ML-r2SCAN with hybrid band edges gives the ML MoTe2–a-Al0.8Zn0.2O1.4 interface (remark: a learned potential made the glass; this method failed a lab check) an electron barrier height of 1.21 eV. ML-r2SCAN meta-GGA gives Pt3Sn on Ga2AsSb(001) an interfacial energy per unit area (γ_int) of -0.02 J/m². an ML model of the study of adsorption in HSE06+D4 (starting from r2SCAN's structures) gives a (213)-oriented surface of B2 C1 Pr1 Rh2 (space group I4/mmm, no. 139) a hydrogen adsorption energy E_ads at the HSE06-D4 level of -0.99 eV. ML-HSE06 with spin–orbit coupling predicts that the junction between Hg0.25Mg0.75Se0.8125Te0.1875 and In0.3125Al0.6875As0.75P0.25 on a (001) InP substrate (remark: this method failed a lab check) has a valence-band edge of Hg0.25Mg0.75Se0.8125Te0.1875 above that of In0.3125Al0.6875As0.75P0.25 of -0.53 eV. ML-r2SCAN meta-GGA gives I1 Li1 Na4 O6 (space group C2/m, no. 12) an enthalpy of formation of -1.49 eV/atom. ML-r2SCAN meta-GGA predicts that a (021)-oriented surface of Cr1 Ti2 Zr1 (space group Cmcm, no. 63) has a surface energy γ of 1.88 J/m². ML-r2SCAN meta-GGA predicts that amorphous Co73Ni15Zr12 (remark: a learned potential made the glass) has a formation energy per atom of 0.00 eV/atom. ML-r2SCAN+rVV10 gives BaAg2BiP (space group P4/nmm) a bulk modulus K of 64 GPa. ML-r2SCAN meta-GGA gives Y3MgSi2 (space group P-3m1) a bulk modulus K of 66 GPa. ML-r2SCAN meta-GGA predicts that Ge4 Sr1 Th3 Zn3 (space group P-1, no. 2) has an estimated band gap of 0.00 eV. ML-r2SCAN meta-GGA gives a TiTa/a-SiO2 stack (remark: a learned potential made the glass; this method failed a lab check) an effective workfunction Φ_eff of 3.86 eV. ML-r2SCAN+U gives Sn3Si4O12 (space group P-1) a bulk modulus K of 55 GPa.